Estimates, from a fitted model

# ML-estimated highest optical phonon frequency [cm^-1]; ML-estimated atomic volume [Å³]; ML-estimated Debye temperature [kelvin]; ML-estimated bulk modulus [GPa]
CdBiBr2 = 170, 32, 126, 22.4
PtZr8 = 220, 22, 231, 104
TaH3O8 = 2200, 11.1, 282, 25.2
Y3Te3Ir2O9F9 = 790, 14.1, 289, 66
AlHf3C2 = 610, 15.1, 454, 170
ScSi6 = 490, 17.8, 572, 99
Ba7In2Bi6O19 = 630, 17.7, 262, 69
AlCr3Fe2Bi2O12 = 760, 11.2, 464, 147
EuBrRh = 190, 24, 181, 49.8
NdCu1.06P0.1As1.9 = 240, 19.6, 269, 91
BaKF3 = 300, 20, 281, 40.1
CaHf0.18Pt0.82O3 = 700, 11.7, 408, 162
Nb2Mo3Rh2O14 = 820, 11.1, 524, 219
Tl2GeF6 = 580, 17.1, 156, 22.3
Cs4Eu2AgCl9 = 230, 35, 150, 18.4
InCa2SbO6 = 730, 12.4, 508, 159
Na3S3Si (P21/c) = 530, 22, 311, 28.5
CaIr0.27Ti0.73O3 = 790, 11.2, 523, 172
Zr4CSb4 = 440, 22, 287, 95
MnGeF6 = 650, 13.2, 332, 18.6
CuP2O4 = 1200, 13.3, 325, 31.3
V0.99Ta1.68Nb1.32S6 = 440, 17.4, 379, 110
Gd2Pd2O7 = 650, 12.0, 436, 193
Er3P11 (C2/c) = 480, 19.5, 365, 75